ML-r²SCAN gives Mn<sub>8</sub>AlSiNiW [F-43m, #216] an imaginary part of the interband dielectric function at 3 eV of 19. ML-r²SCAN predicts that MnAuIr<sub>2</sub> [P4/mmm, #123] has an imaginary part of the interband dielectric function at 3 eV of 18. ML-r²SCAN predicts that Ba7RhAu3 [Cm] has an imaginary part of the interband dielectric function at 3 eV of 4.6. ML-r²SCAN predicts that VPtZn2 [P4/mmm] has an imaginary part of the interband dielectric function at 3 eV of 15. ML-r²SCAN gives La<sub>3</sub>Co<sub>2</sub>Sn<sub>7</sub> [Cmmm, #65] an imaginary part of the interband dielectric function at 3 eV of 16. ML-r²SCAN predicts that La<sub>2</sub>NbGe [Amm2, #38] has an imaginary part of the interband dielectric function at 3 eV of 15. ML-r²SCAN predicts that ScZr<sub>2</sub>Se<sub>3</sub> [C2/m, #12] has an imaginary part of the interband dielectric function at 3 eV of 5.1. ML-r²SCAN gives Zr<sub>6</sub>PtZn<sub>2</sub> [P-62m, #189] an imaginary part of the interband dielectric function at 3 eV of 13. ML-r²SCAN gives Zr<sub>9</sub>Ti<sub>9</sub>Si<sub>2</sub>GeAs<sub>6</sub> [Amm2, #38] an imaginary part of the interband dielectric function at 3 eV of 13. ML-r²SCAN gives Y<sub>2</sub>V<sub>10</sub>Cu<sub>2</sub>Pt<sub>9</sub>W [Cmmm, #65] an imaginary part of the interband dielectric function at 3 eV of 18. ML-r²SCAN gives Ca<sub>3</sub>Pd<sub>2</sub>Rh [P4/mmm, #123] an imaginary part of the interband dielectric function at 3 eV of 5.5. ML-r²SCAN predicts that La5Rh2Au2 [Cmce] has an imaginary part of the interband dielectric function at 3 eV of 12. ML-r²SCAN gives AuGe<sub>5</sub>Te<sub>4</sub> [Cm, #8] an imaginary part of the interband dielectric function at 3 eV of 16. ML-r²SCAN gives BaC<sub>6</sub> [P6<sub>3</sub>/mmc, #194] an imaginary part of the interband dielectric function at 3 eV of 1.4. ML-r²SCAN gives MgZr<sub>4</sub>InCu<sub>3</sub>Ni [P2, #3] an imaginary part of the interband dielectric function at 3 eV of 14. ML-r²SCAN gives Ti2InC [P63/mmc] an imaginary part of the interband dielectric function at 3 eV of 14.